Estimates, from a fitted model

Columns: ML-estimated volume per atom [Å³]; ML-estimated formation energy [eV/atom]; ML-estimated thermal conductivity κ [W/(m K)]; ML-estimated melting temperature [kelvin]
Ca₂Co₄O₂₇Sr₆V₆ 13.13 -2.70 1.95 1588
YbH₃Pt 10.51 -0.61 16.4 1141
KSm₃F₁₀ 14.18 -4.22 1.94 1374
HoP₂Cu₄ 14.29 -0.58 17.4 1446
TlV₂Cl₃O₁₃ 15.38 -0.78 1.33 499
OsRhMnGa 13.77 -0.31 12.1 1795
Ir₀.₉₉Co₀.₀₁O₂ 10.61 -0.85 89 1825
TbSi2Pt2 16.94 -1.09 21.2 1978
CeAl₁₀Co₂ (space group Cmcm, no. 63) 16.51 -0.41 15.9 1426
LuB2O4F (space group P32) 9.75 -3.26 3.86 1509
AlVPS₆ 23.2 -0.78 2.39 964
Mo₀.₈Nb₀.₂Te₂ 25.1 -0.35 4.36 1438
SH₈ON₄ 8.90 -0.13 1.51 319
C8ClO2F3 13.18 -0.48 2.35 511
KRu₄Br₈ 26.1 -0.65 0.98 815
H₁₀C₇SNClO₄ 10.43 -0.39 1.38 418